Machine-learning estimates for materials that may not exist (not simulated directly)

[ML-r2SCAN meta-GGA] Mo3Ta in contact with amorphous HfO2 (remark: a learned potential made the glass): work per unit area to separate the interface without relaxation = 2.88 J/m^2
[ML-r2SCAN meta-GGA] largely disordered RhIr in contact with amorphous Al2O3, interfacial oxygen 4.5 nm⁻² (remark: a learned potential made the glass): work per unit area to separate the interface without relaxation = 1.62 J/m^2
[ML-r2SCAN meta-GGA] largely disordered AlAu in contact with amorphous HfO2 (remark: a learned potential made the glass): work per unit area to separate the interface without relaxation = 2.27 J/m^2
[ML-r2SCAN meta-GGA] crystalline Ba3W in contact with amorphous HfO2 (remark: a learned potential made the glass): work per unit area to separate the interface without relaxation = 2.66 J/m^2
[ML-r2SCAN meta-GGA] crystalline V3Mo in contact with amorphous ZrO2 (remark: a learned potential made the glass): work per unit area to separate the interface without relaxation = 3.73 J/m^2
[ML-r2SCAN meta-GGA] crystalline Ru3Sc in contact with amorphous HfO2, interfacial oxygen 2 nm⁻² (remark: a learned potential made the glass): work per unit area to separate the interface without relaxation = 3.69 J/m^2
[ML-r2SCAN meta-GGA] Ru3Sn in contact with amorphous SiO2 (remark: a learned potential made the glass): work per unit area to separate the interface without relaxation = 0.18 J/m^2
[ML-r2SCAN meta-GGA] Au3Sb on amorphous Al2O3 (remark: a learned potential made the glass): work per unit area to separate the interface without relaxation = 0.43 J/m^2